Neural-network predictions for materials that may not exist (not simulated directly).

ML-hybrid DFT (HSE06) run on triclinic B20H13AtO3 [P-1, no. 2] finished: estimated band gap = 4.02 eV
ML-hybrid DFT (HSE06) run on orthorhombic Na2CoSi2S6 [Pnnm, no. 58] finished: estimated band gap = 3.07 eV
ML-hybrid DFT (HSE06) run on Sr5Sn2O9 [P42/mnm] finished: estimated band gap = 4.38 eV
ML-HSE06 with spin-orbit coupling run on orthorhombic Cs2ZnSi4 [Fddd, no. 70] finished: estimated band gap = 1.76 eV
ML-hybrid DFT (HSE06) run on orthorhombic InNbMoO7 [Pca2_1, no. 29] finished: estimated band gap = 3.51 eV
ML-HSE06+D3 run on orthorhombic Ag2CdGeO4 [Pmn2_1, no. 31] finished: estimated band gap = 1.32 eV
ML-hybrid DFT (HSE06) run on tetragonal Li2AlAsO5 [P-4m2, no. 115] finished: estimated band gap = 5.40 eV
ML-hybrid DFT (HSE06) run on Cu2CeCl8 [P-1] finished: estimated band gap = 2.33 eV
ML-hybrid DFT (HSE06) run on monoclinic La3AlCrS7 [P2_1, no. 4] finished: estimated band gap = 2.16 eV
ML-hybrid DFT (HSE06) run on orthorhombic Cs5BiO [Immm, no. 71] finished: estimated band gap = 0.63 eV
an ML model of an optimally tuned hybrid with spin-orbit coupling run on monoclinic TlOH [P2_1, no. 4] finished: estimated band gap = 2.61 eV
ML-hybrid DFT (HSE06) run on tetragonal BiGa2O5 [P4/nmm, no. 129] finished: estimated band gap = 0.16 eV